{"compound": "Al3In4Sb5P2", "space_group": "C2221", "method": "ML-r2SCAN+rVV10", "E_f [eV/atom]": -0.26}
{"compound": "K3TiCl6", "space_group": "P21/c", "method": "ML-r2SCAN+U+rVV10", "effective mass of holes [m₀]": 20.3}
{"compound": "Cs2PuO3", "space_group": "Cmc21", "method": "ML-r2SCAN+rVV10", "E_f [eV/atom]": -2.47}
{"compound": "ZrAgGa", "space_group": "Immm", "method": "ML-DFT-r2SCAN", "modulus of rigidity (G) [GPa]": 63}
{"compound": "Ta(Ni) alloy at 850 K", "method": "ML-DFT-r2SCAN", "ΔG_seg at grain boundaries [eV]": -1.30}
{"compound": "Li2BaPt3", "space_group": "P6/mmm", "system": "(11-21) surface", "method": "ML-DFT-r2SCAN", "surface formation energy [J/m2]": 1.02}
{"compound": "Ca3SnO4", "space_group": "P21/c", "method": "ML-r2SCAN+rVV10", "predicted energy gap [eV]": 1.88}
{"compound": "HfPt6Sn", "space_group": "P4/mmm", "method": "ML-DFT-r2SCAN", "ω_p [eV]": 2.14}
{"compound": "bilayer InPS3", "method": "ML-r2SCAN+rVV10", "remark": "this method failed a lab check", "W_sep [J/m2]": 0.238}
{"compound": "VB2/BAs(001) Schottky contact", "method": "ML-r2SCAN with HSE06 band edges", "remark": "this method failed a lab check", "electron barrier height [eV]": 1.23}
{"compound": "As2S3", "space_group": "R-3m", "method": "ML-DFT-r2SCAN", "ε_∞ (r2SCAN)": 19.1}
{"compound": "LiFeCl3", "space_group": "Pm-3m", "method": "ML-DFT-r2SCAN", "E_f [eV/atom]": -1.44}